formula	symmetry	method	predicted band gap E_g [eV]
manganese zinc nickel chloride Mn6Zn5Ni4Cl30	P312	ML-r2SCAN+U+rVV10	2.9